To the reader: each result here is what a machine-learned model estimates the named functional would give, not a calculation or measurement. Some random noise has been added.

The ML-predicted HSE06 data give the defect-defect binding energy for Ge (Fd-3m) containing substitutional Pt and the Ru interstitial as nearest neighbours (remark: all defects neutral) as 1.2 eV.
Here the interfacial work of separation (both surfaces relaxed, impurity retained by the one that binds it more strongly) for Re(0001) in contact with monoclinic tungsten trioxide-type WO3(010) across an interface containing 7.2e14 S atoms per square centimetre (remark: not checked against measurements) is given by ML-predicted r2SCAN as 0.0 J/m2.
In the case of the Zr5Te4 (relaxed from COD 8101423)/Si(110) heterointerface hosting an extra Zr atom between lattice sites (remark: an idealized interface), the bulk-to-interface segregation energy from ML-predicted r2SCAN is -3.7 eV.
Here the interstitial binding energy (relative to the existing neutral cluster and a distant neutral interstitial, positive if bound) for Fe at an interstitial site held at the vacancy-dopant cluster SnV in germanium is given by ML-predicted HSE06 as 3.2 eV.
Property: neutral complex binding energy; system: one Au atom in place of a host Zn atom and interstitial Fe in adjacent positions in the wurtzite ZnO lattice; ML-predicted HSE06 value: 3.3 eV.
[ML-predicted HSE06] The neutral complex binding energy for a pair of adjacent defects in α-Al2O3 comprising P at a site normally held by O and Bi at a site normally held by O is 2.53 eV.
According to ML-predicted HSE06, the trap binding energy (last interstitial only, all species neutral, positive if trapped) for the Pd_i defect added to a vacancy whose nearest neighbours include four N in germanium equals 0.60 eV.
The ML-predicted HSE06 data give the interstitial detachment energy (cost of moving the added interstitial far from the cluster, all species neutral) for a vacancy whose nearest neighbours include one In in silicon with the Nb interstitial attached as 2.09 eV.
For an interface holding O at 3.2 atoms per nm² between Ca(111) and C-ended WC(0001) (tungsten carbide structure) (remark: this method has passed no lab check, and failed one on pairs that react), we find the ML-predicted r2SCAN+rVV10 relaxed adhesion energy (work per area to split the interface, minimized over which surface keeps the impurity) to be about 3.0 J/m².
Next is germanium containing the Cr_i defect attached to the vacancy-dopant cluster Sn3V, where ML-predicted HSE06 puts the trap binding energy (last interstitial only, all species neutral, positive if trapped) at 2.2 eV.
In ML-predicted r2SCAN, the segregation energy (final minus initial energy as the dopant leaves the semiconductor interior for the best interface site) associated with In occupying one Si site at the Ti3Pd5/Si(110) interface (remark: an idealized interface) is about -1.3 eV.
